Neural-network predictions for materials that may not exist (not calculations)

## R-3m PtTe(0001) on F-43m GaP(110)
ML-r2SCAN+rVV10 results
remark: this method failed a lab check
work of separation: 0.38 J/m²

## HfO2–TiO2–Ga2O3 glass (74.7 mol% HfO2, 20 mol% TiO2, 5.3 mol% Ga2O3)
ML-r2SCAN+rVV10 results
remark: a learned potential made the glass
Young's modulus: 142 GPa